Estimates for ideal, clean interfaces

## trinickel boride (010) with a CoPt(100) overlayer
ML-estimated r²SCAN+rVV10 results
work of separation: 4.31 J/m²

## CuPN2(100) with a cesium tellurium bromide (111) overlayer
ML-estimated r²SCAN+rVV10 results
work of separation: 0.49 J/m²

## titanium(10-10) with a hafnium dihydride (101) overlayer
ML-estimated r²SCAN+rVV10 results
work of separation: 3.4 J/m²

## P-3m1 Ni2In3(10-10) on Pm-3m ZrIr3(100)
ML-estimated r²SCAN+rVV10 results
work of separation: 3.81 J/m²

## Ni(001) on ZnTiO3(0001) (ilmenite structure)
ML-estimated r²SCAN+rVV10 results
remark: this method failed a lab check: a work of adhesion's change between two substrates
work of separation: 1.36 J/m²

## Co2FeGa(111) with a Zr2Se(100) overlayer
ML-estimated r²SCAN+rVV10 results
work of separation: 3.04 J/m²

## PtGeSe(010) with a zirconium diboride (0001) overlayer
ML-estimated r²SCAN+rVV10 results
remark: this method failed a lab check: work of separation
work of separation: 3.11 J/m²

## lithium(110) with a dizirconium silicide (001) overlayer
ML-estimated r²SCAN+rVV10 results
work of separation: 1.95 J/m²

## Ta2GaC(0001) with a platinum(110) overlayer
ML-estimated r²SCAN+rVV10 results
work of separation: 6.24 J/m²

## CoPt(100) with a palladium(111) overlayer
ML-estimated r²SCAN+rVV10 results
work of separation: 3.77 J/m²

## Cu2SiS3(010) with a cesium bromide (100) overlayer
ML-estimated r²SCAN+rVV10 results
work of separation: 0.3 J/m²

## tetragonal germanium dioxide (110) with a niobium diselenide (0001) overlayer
ML-estimated r²SCAN+rVV10 results
remark: this method failed a lab check: work of separation
work of separation: 0.32 J/m²

## zirconium dodecaboride (100) with a ZrMo2(100) overlayer
ML-estimated r²SCAN+rVV10 results
work of separation: 5.99 J/m²

## Cmcm CrB(021) on Pm-3m VRh3(111)
ML-estimated r²SCAN+rVV10 results
work of separation: 5.63 J/m²

## Fm-3m ScSe(100) on Fddd Sc2S3(001)
ML-estimated r²SCAN+rVV10 results
remark: this method failed a lab check: work of separation
work of separation: 0.77 J/m²

## titanium disilicide (010) [Fddd] with a trinickel diselenide (01-12) overlayer
ML-estimated r²SCAN+rVV10 results
work of separation: 2.55 J/m²